Machine-learning estimates, not calculations

Calculations on Pm-3m LiTl(111) on Pm-3m NdB6(111) with ML-estimated r2SCAN+rVV10 yield a work of separation of 1.27 J/m².
Calculations on a rhombohedral RbSmO2(10-14)/trigonal La2O2S(0001) junction with ML-estimated r2SCAN+rVV10 yield a work of separation of 0.84 J/m².
With ML-estimated r2SCAN+rVV10, we obtain for P63/mmc Tm(10-10) on P63/mmc Ti2InN(0001) a work of separation of 3.23 J/m².
With ML-estimated r2SCAN+rVV10, we obtain for a pyroxene-type BiGaO3(001)/pyrochlore La2Zr2O7(110) junction a work of separation of 0.79 J/m².
With ML-estimated r2SCAN+rVV10, we obtain for Pm-3m CsAu(110) on R-3 ZnPtF6(12-32) a work of separation of 1.11 J/m².
With ML-estimated r2SCAN+rVV10, we obtain for an antifluorite Ir2P(100)/cubic YZn(100) junction a work of separation of 4.71 J/m².
With ML-estimated r2SCAN+rVV10, we obtain for a half-Heusler NbFeSb(100)/tetragonal WO3(001) junction a work of separation of 1.42 J/m².
Calculations on a cubic LaMg(110)/trigonal MgO2H2(0001) junction with ML-estimated r2SCAN+rVV10 (remark: this method failed a lab check: work of separation) yield a work of separation of 0.69 J/m².